These calculated values have been blurred a little, so none is exact

approximate HSE06 run on wurtzite GaN, nearest-neighbour pair of P on the N sublattice and one Al atom in place of a host Ga atom finished: energy gain upon Al_Ga(0) + P_N(0) → Al_Ga–P_N(0) = -0.12 eV
approximate HSE06 run on Hf0.5Zr0.5O2 in hafnia's polar orthorhombic form, with Hf and Zr in alternate (001) planes, Al_Hf-Mg_Hf pair (remark: the host may rearrange around Al_Hf–Mg_Hf(0); the host may rearrange around Mg_Hf(0)) finished: binding energy in the neutral charge state = 1.57 eV